* amorphous Si9N (ρ = 2.280 g/cm³): ML-r2SCAN+rVV10 (remark: a learned potential made the glass) energy of formation 0.1 eV/atom
* Al3Mo2O12Y3 (space group Ia-3d, cubic): ML-r2SCAN+U+rVV10 K_0 176 GPa
* barium trisulfide (space group P-421m, tetragonal), N at the S position (N_S), in the growth that favours it most: ML-r2SCAN+rVV10 with HSE06 band edges (remark: further charges may be stable) midgap formation energy 3.0 eV
* LaNbO6Sr2 (space group R3, rhombohedral), O vacancy (V_O): ML-DD-RSH-CAM (remark: further charges may be stable) (1+/0) CTL above the VBM 5.2 eV
* As8BaLa9SSe (space group R3m, rhombohedral): ML-r2SCAN+rVV10 E_form -2.0 eV/atom
* C8H24F6N7NiP (space group P-1, triclinic): ML-r2SCAN+rVV10 shear modulus μ 8 GPa
* PbMo/a-HfO2 gate stack: ML-r²SCAN (remark: a learned potential made the glass) unrelaxed work of adhesion 0.3 J m⁻²
* amorphous Ta66La34 oxide: ML-r²SCAN (remark: a learned potential made the glass) predicted band gap including tail states 3.9 eV
* tricesium bismuthide (space group P63/mmc, hexagonal): ML-r2SCAN+rVV10, quasi-harmonic to first order direction-averaged linear expansion coefficient α_L(300 K) computed with the r2SCAN functional 29 10⁻⁶/K
* amorphous Si-Sc-La-Ti-O-N (cation ratio Si:Sc:La:Ti = 35:31:26:8, N/(N+O) = 0.23): an ML model of a learned potential ρ_mass 4.3 g/cm^3
* BaZrO3 (110) [Pm-3m]/BaSiN2 (010) [Cmce] stack: ML-r2SCAN+rVV10 with HSE06 band edges VBM of BaZrO3 relative to BaSiN2 -3.6 eV
* PoS18SrZn15 (space group Pc, monoclinic): ML-r2SCAN and r2SCAN+rVV10 high-frequency dielectric constant 5.7
* largely disordered Pb3Ru on amorphous Al2O3: ML-r²SCAN (remark: a learned potential made the glass; this method failed a lab check) EWF 4.0 eV
* crystalline Ta3Ir/a-HfSiO4 gate stack: ML-r²SCAN (remark: a learned potential made the glass) unrelaxed work of adhesion 2.5 J m⁻²
* KInAl2Te4 (space group I422): ML-HSE06 predicted band gap E_g 1.9 eV
* a-SiO2/a-HfO2 heterostructure with a ternary oxide interlayer of 50 cation% Nd and 50 cation% P: ML-r²SCAN (remark: a learned potential made the glass; this method failed a lab check; the HfO2 is largely crystalline) shift in threshold voltage -0.44 V
* Fd-3m NdMg2(111) on P63/mmc MoS2(0001): ML-r2SCAN+rVV10 (remark: this method failed a lab check) work of separation 1.2 J m⁻²
* CaCl2·2H2O (space group Pbcn, orthorhombic): ML-r2SCAN+rVV10 m_h* 3 m₀
* Ir5Ga3 (space group P63/mcm), neutral Ir vacancy, Ir-rich: ML-r²SCAN formation energy E_f 0.2 eV
* AgAs3Sn2 (space group Cc, monoclinic), (010) slab: an ML model of the study of adsorption in HSE06+D4 (starting from r2SCAN's structures) sulfur adsorption energy E_ads at the HSE06-D4 level -0.1 eV
* AlCu7V6 (space group C2/m, monoclinic), (001) slab: ML-r²SCAN vacuum work function 4.4 eV
* Al4Hf2Mg2Ti8VZn (space group Pm, monoclinic), (20-1) slab: ML-r²SCAN surface energy per unit area 1.8 J m⁻²
* CdHgTe8Y4 (space group P222, orthorhombic), Te interstitial (Te_i): ML-r2SCAN+rVV10 with HSE06 band edges (remark: further charges may be stable) (1+/0) CTL above the VBM 0.3 eV
* As6Mn3O24W (space group R3, rhombohedral): ML-r2SCAN+U m_h* 19 m₀
* Au4Ba3Sn4 (space group C2/m, monoclinic), (101) slab: ML-r2SCAN+rVV10 vacuum work function 3.3 eV
* BaCdS2 (space group P-4m2, tetragonal): ML-HSE06 high-frequency dielectric constant 5.1
* BaF8HfNa2 (space group P2/m, monoclinic): ML-r²SCAN K_0 47 GPa
* iridium diphosphide (space group P21/c, monoclinic): ML-HSE06 high-frequency dielectric constant 14
* MgS/InxAl1−xP (x = 0.375) interface on GaAs(110): ML-HSE06 with spin–orbit coupling (remark: this method failed a lab check) CBM of In0.375Al0.625P relative to MgS -0.4 eV
* CdSSi4Sn4 (space group R3m, rhombohedral), Sb at the Sn position (Sb_Sn): ML-HSE06 (remark: further charges may be stable) acceptor ionization energy (0/1-) 0.9 eV
* Fe (110) coating on Al-ended 312 MAX-structured Ti3AlC2 (0001): ML-r2SCAN+rVV10 (remark: this method failed a lab check) work of separation 3.9 J m⁻²
* B2F6O6PdS2 (space group P-1, triclinic): ML-HSE06 high-frequency dielectric constant 2.3